Machine-learning estimates, not calculations

At the ML-predicted r²SCAN+rVV10 level, P4/mmm MnPd(001) on top of Pm-3m RbAu(100) (remark: this method failed a lab check: work of separation) shows a work of separation of 1.6 J/m^2.
At the ML-predicted r²SCAN+rVV10 level, R-3m Sb(0001) on top of P63/m Si3N4(0001) (remark: this method failed a lab check: work of separation) shows a work of separation of 1.3 J/m^2.
According to ML-predicted r²SCAN+rVV10, Pm-3m FeCo(110) on top of P63/mmc Ru(0001) has a work of separation of 5.3 J/m^2.
At the ML-predicted r²SCAN+rVV10 level, P63/mmc Sm(0001) on top of P63/mmc K3Sb(10-10) (remark: this method failed a lab check: work of separation) shows a work of separation of 0.5 J/m^2.
According to ML-predicted r²SCAN+rVV10, Cmcm NiB(111) on top of P213 ZrOS(110) (remark: this method failed a lab check: work of separation) has a work of separation of 0.9 J/m^2.
At the ML-predicted r²SCAN+rVV10 level, P63mc MoN(10-10) on P63/mmc CuScO2(11-20) (remark: this method failed a lab check: work of separation) shows a work of separation of 1.6 J/m^2.
At the ML-predicted r²SCAN+rVV10 level, Y(0001) on a C54-structured TiSi2(111) substrate (remark: this method has passed no lab check, and failed one on pairs that react) shows a work of separation of 2.9 J/m^2.
At the ML-predicted r²SCAN+rVV10 level, Fd-3m Ge(111) on top of P-421m BaS3(100) shows a work of separation of 1.2 J/m^2.